(100) Fe₂AlZr₄Ge₆B₂ surface [P222₁]
functional: ML-DFT (r2SCAN)
DFT-r2SCAN adsorption energy of atomic hydrogen: -0.67 eV

(010) NiGe₂O₅ surface [Cmcm]
functional: ML-DFT (r2SCAN)
E_ads of CO (r2SCAN): -0.64 eV

(0001) TaScSr₂S₆ surface [R-3m]
functional: ML-RPBE
ΔE_H (RPBE): 0.48 eV

Ta4AlC2Zn2 [P-6m2], (0001) surface
functional: an ML model of the study of adsorption in HSE06 (starting from r²SCAN's structures)
DFT-HSE06 adsorption energy of atomic fluorine: -1.25 eV

CoPTe [Pca21], (100) surface
functional: an ML model of the study of adsorption in HSE06+D4 (starting from r²SCAN's structures)
HSE06-D4 E_ad of S: -0.58 eV

(11-1) Ga₂Si₂O₇ surface [C2/c]
functional: an ML model of the study of adsorption in HSE06+D4 (starting from r²SCAN's structures)
CH₃ adsorption energy (HSE06+D4): 0.99 eV

Sc2Cr2Ga2CoRhO12 [P2/m], (001) surface
functional: an ML model of the study of adsorption in HSE06+D4 (starting from r²SCAN's structures)
HSE06-D4 E_ad of F: -0.03 eV

(010) Pd₂RuTe₂ surface [Ibam]
functional: an ML model of the study of adsorption in HSE06+D4 (starting from r²SCAN's structures)
HSE06-D4 E_ad of F: 0.91 eV

(11-20) MoScO₂ surface [P6₃/mmc]
functional: ML-DFT (r2SCAN)
E_ads of NH₃ (r2SCAN): -1.25 eV

(112) Mg₃₅Se surface [Cm]
functional: ML-DFT (r2SCAN)
DFT-r2SCAN adsorption energy of atomic hydrogen: -0.28 eV

(103) Al₂Y₃Ga surface [Immm]
functional: an ML model of the study of adsorption in HSE06+D4 (starting from r²SCAN's structures)
HSE06-D4 E_ad of H: -1.03 eV

(001) Pd₅MgSi surface [P4/mmm]
functional: ML-RPBE
*CO adsorption energy ΔE from RPBE: -1.35 eV

Nd36Ir18Ru7W2 [P3], (10-11) surface
functional: ML-DFT (r2SCAN)
E_ads of OOH (r2SCAN): 1.43 eV

(100) InNi₄Sr surface [F-43m]
functional: ML-DFT (r2SCAN)
DFT-r2SCAN adsorption energy of atomic hydrogen: -0.74 eV

(001) Ti₂V₂C₃ surface [C2/m]
functional: an ML model of the study of adsorption in HSE06 (starting from r²SCAN's structures)
DFT-HSE06 adsorption energy of atomic nitrogen: -2.39 eV

(210) SnRuMn₂ surface [F-43m]
functional: an ML model of the study of adsorption in HSE06+D4 (starting from r²SCAN's structures)
HSE06-D4 E_ad of F: -1.24 eV

(01-12) Mn₃MoHf₂ surface [R-3m]
functional: ML-DFT (r2SCAN)
E_ads of CO (r2SCAN): -3.01 eV

TiCr2Al2C2 [P63/mmc], (10-10) surface
functional: ML-RPBE
ΔE_O (RPBE): -1.55 eV

(201) In₂Mo₁₅V₂ surface [P4/mmm]
functional: an ML model of the study of adsorption in HSE06 (starting from r²SCAN's structures)
ΔE_ads(H₂O) at the HSE06 level: -0.77 eV

neodymium oxychloride (NdOCl) [P4/nmm], (001) surface plane
functional: ML-DFT (r2SCAN)
E_ads of NH₃ (r2SCAN): -0.66 eV

(0001) Pt₆Ta₇ surface [R-3m]
functional: ML-DFT (r2SCAN)
DFT-r2SCAN adsorption energy of atomic hydrogen: -0.94 eV

(210) AlPtMn₂ surface [Pnma]
functional: an ML model of the study of adsorption in HSE06+D4 (starting from r²SCAN's structures)
HSE06-D4 E_ad of H: -0.68 eV

(111) AlRhRuSi surface [F-43m]
functional: ML-DFT (r2SCAN)
DFT-r2SCAN adsorption energy of atomic hydrogen: -0.49 eV

(10-17) AgMg₂B₂ surface [R-3m]
functional: an ML model of the study of adsorption in HSE06+D4 (starting from r²SCAN's structures)
HSE06-D4 E_ad of H: -0.65 eV

(100) SnHfCo₂O₆ surface [Pba2]
functional: an ML model of the study of adsorption in HSE06 (starting from r²SCAN's structures)
ΔE_ads(OH) at the HSE06 level: 0.57 eV

(001) GeGaO₂ surface [C2/m]
functional: an ML model of the study of adsorption in HSE06 (starting from r²SCAN's structures)
DFT-HSE06 adsorption energy of atomic hydrogen: -0.09 eV

(103) stannite-type SnCdCu₂Te₄ surface
functional: ML-RPBE
ΔE_H (RPBE): -0.09 eV

(212) In₃Hf₂Mg₃ surface [P4/mmm]
functional: an ML model of the study of adsorption in HSE06 (starting from r²SCAN's structures)
DFT-HSE06 adsorption energy of atomic hydrogen: -0.88 eV

(100) Mg₃Si₄Ge₂O₁₅ surface [P2₁]
functional: an ML model of the study of adsorption in HSE06+D4 (starting from r²SCAN's structures)
CO adsorption energy (HSE06+D4): -0.75 eV

(110) In₃NiIr surface [Pm-3m]
functional: ML-RPBE
ΔE_H (RPBE): -0.41 eV

(0001) AlCu₈SnRh₂ surface [R3m]
functional: ML-RPBE
ΔE_H (RPBE): -0.30 eV

(211) Sr₃EuSe₄ surface [Pm-3n]
functional: ML-DFT (r2SCAN)
DFT-r2SCAN adsorption energy of atomic nitrogen: 0.99 eV